Properties predicted by machine learning for possibly hypothetical materials (not simulated directly)

When tetragonal ThRu2Nb2 (I4/mmm, #139) is calculated with ML-r2SCAN meta-GGA, the elastic constant (C66) is 54.2 GPa.

When tetragonal TiPdBi (I4/mmm, #139) is calculated with ML-r2SCAN meta-GGA, the elastic constant (C66) is 44.0 GPa.

We ran ML-r2SCAN meta-GGA on orthorhombic RhWIrPt (Pmmm, #47) and found that its elastic constant (C66) is 217.8 GPa.

We ran ML-r2SCAN meta-GGA on SrCrF6 (P-1) and found that its elastic constant (C66) is 26.6 GPa.

When monoclinic MnCo2PdS6 (Pm, #6) is calculated with ML-r2SCAN+rVV10, the elastic constant (C66) is 41.8 GPa.

We ran ML-r2SCAN meta-GGA on orthorhombic Nd2Hf3Ti6Be26Ru3 (Immm, #71) and found that its elastic constant (C66) is 119.6 GPa.

When triclinic PtZnW2O8 (P-1, #2) is calculated with ML-r2SCAN+U, the elastic constant (C66) is 49.2 GPa.

When orthorhombic ZrNiRuZn (Pmmm, #47) is calculated with ML-r2SCAN meta-GGA, the elastic constant (C66) is 95.6 GPa.

We ran ML-r2SCAN+rVV10 on monoclinic RbI2F7 (P21/c, #14) and found that its elastic constant (C66) is 8.7 GPa.

When monoclinic YLa3N4 (P2/c, #13) is calculated with ML-r2SCAN meta-GGA, the elastic constant (C66) is 73.5 GPa.

We ran ML-r2SCAN meta-GGA on Nb5W4Mn (P4/mmm) and found that its elastic constant (C66) is 58.8 GPa.

We ran ML-r2SCAN meta-GGA on monoclinic Cr2Nb5 (C2/m, #12) and found that its elastic constant (C66) is 37.3 GPa.

We ran ML-r2SCAN meta-GGA on monoclinic BaLa2BeO5 (P21/c, #14) and found that its elastic constant (C66) is 56.9 GPa.

We ran ML-r2SCAN meta-GGA on Mn2Rh2H (Cmce) and found that its elastic constant (C66) is 75.7 GPa.

We ran ML-r2SCAN meta-GGA on orthorhombic CaLaIrSn (Pnma, #62) and found that its elastic constant (C66) is 28.0 GPa.

We ran ML-r2SCAN meta-GGA on orthorhombic HfTiRh (Cmcm, #63) and found that its elastic constant (C66) is 76.2 GPa.

When tetragonal WGeGa4 (P4/mmm, #123) is calculated with ML-r2SCAN meta-GGA, the elastic constant (C66) is 72.7 GPa.

When monoclinic Sn8C3O2 (C2/m, #12) is calculated with ML-r2SCAN meta-GGA, the elastic constant (C66) is 21.4 GPa.

We ran ML-r2SCAN meta-GGA on NaUO2(BO3) (P21/c) and found that its elastic constant (C66) is 26.0 GPa.

We ran ML-r2SCAN meta-GGA on tetragonal Sc4Al22Os7Ru15 (P4/mmm, #123) and found that its elastic constant (C66) is 114.5 GPa.

We ran ML-r2SCAN meta-GGA on tetragonal Y5CoRh4 (P4/mmm, #123) and found that its elastic constant (C66) is 41.5 GPa.

When Ca4Rh (I4/mmm) is calculated with ML-r2SCAN+rVV10, the elastic constant (C66) is 17.2 GPa.

When orthorhombic InRhSi (Pnma, #62) is calculated with ML-r2SCAN meta-GGA, the elastic constant (C66) is 54.1 GPa.

We ran ML-r2SCAN meta-GGA on monoclinic Sc6PO5 (C2/m, #12) and found that its elastic constant (C66) is 98.0 GPa.